All results below come from a machine-learned surrogate that estimates what the named method would give; none is a calculation or measurement. Some random noise has been added.

The table lists the surrogate r²SCAN segregation energy per atom (most stable interface position minus a position inside the semiconductor) for interstitial Cu at the interface that SiGe(100) forms with Ir2Si (Co2Si type) (remark: an idealized interface) as -1.8 eV.
Going by surrogate r²SCAN, the minimum segregation energy (interface minus semiconductor interior, at the most favourable site) for In on a host lattice site located at the SiGe(100)/LaTe (relaxed from COD 4344351) boundary (remark: an idealized interface) should be -0.8 eV.
Evaluating the bulk-to-interface transfer energy (dopant energy at the best interface site minus that in the semiconductor) for an interface between YCu2 and Si(111) containing substitutional Sb on the Si site (remark: an idealized interface) with surrogate r²SCAN gives -1.2 eV.
Surrogate r²SCAN puts the best-site segregation energy (interface minus semiconductor interior) for Ga on the Ge sublattice sitting between the Os film and the Ge(111) surface (remark: an idealized interface) at -0.5 eV.
The surrogate r²SCAN result for the segregation energy (negative when the best interface site is more stable than a site inside the semiconductor) of one P atom in place of a host Si atom at the interface of YPd3 (relaxed from COD 1522384) on Si(100) (remark: an idealized interface) is -0.87 eV.
Note that the surrogate r²SCAN solute segregation energy (energy with the dopant at its preferred interface site less that with it in the semiconductor) for the Ta_i defect at the junction of Re (hcp) and Ge(110) (remark: an idealized interface) is -2.8 eV.
For Se on the Si sublattice at the interface of Si(100) with an overlayer of MoN (remark: an idealized interface), the interfacial segregation energy (energy at the preferred interface site, taking the semiconductor interior as zero) expected from surrogate r²SCAN is -1.65 eV.
The surrogate r²SCAN number for the dopant segregation energy (positive if the dopant prefers the semiconductor interior to every interface site) of the amorphous SrO/SiGe(100) heterointerface hosting the Mg_Si substitutional defect (remark: an idealized interface; a learned potential made the glass) is -1.1 eV.
Estimated best-site segregation energy for B occupying one Si site at the amorphous Ti0.8B0.2O1.63N0.18/SiGe(100) interface (remark: an idealized interface; a learned potential made the glass) (surrogate r²SCAN): -0.36 eV.
The value we adopt for the surrogate r²SCAN segregation energy per atom (most stable interface position minus a position inside the semiconductor) of an interstitial Nb atom located at the Ge(100)/Ga boundary (remark: an idealized interface) is -2.8 eV.
Based on surrogate r²SCAN, the segregation energy (final minus initial energy as the dopant leaves the semiconductor interior for the best interface site) for B on a host lattice site where YGa (relaxed from COD 2310244) meets Si(111) (remark: an idealized interface) is estimated at -0.6 eV.
The surrogate r²SCAN result for the segregation energy (energy change on moving the dopant from inside the semiconductor to its most stable interface site) of an interface between NiGe (MnP type) and Si(100) containing substitutional Mg (remark: an idealized interface) is about -3.0 eV.
For interstitial Au at the buried interface of amorphous Lu0.8Nb0.2O1.7-covered Ge(100) (remark: an idealized interface; a learned potential made the glass), we find the surrogate r²SCAN dopant segregation energy (best interface site relative to the semiconductor interior, negative if the interface is preferred) to be -1.0 eV.
Surrogate r²SCAN predicts the segregation energy per atom (most stable interface position minus a position inside the semiconductor) for the PtSn4/SiGe(110) interface with P occupying one Si site (remark: an idealized interface) to be about -0.9 eV.
The surrogate r²SCAN result for the bulk-to-interface segregation energy of an interface between amorphous Tm0.9Zn0.1O1.45 and Ge(100) containing an extra W atom between lattice sites (remark: an idealized interface; a learned potential made the glass) is -8.1 eV.
Surrogate r²SCAN | the F_i defect at the interface of Si(111) with an overlayer of Ta3Sn (relaxed from COD 4123983) (remark: an idealized interface) | interfacial segregation energy | -0.8 eV
At the surrogate r²SCAN level, the interface segregation energy for Si on a host lattice site at the interface of Ni3Si (Cu3Au type) on Ge(110) (remark: an idealized interface) is 0.0 eV.
Next is the Pd_i defect in the interfacial region of amorphous Al0.6Si0.4O1.7/Si(100) (remark: an idealized interface; a learned potential made the glass), where surrogate r²SCAN puts the segregation energy (minimum dopant energy over interface sites minus its energy within the semiconductor) at about -0.3 eV.
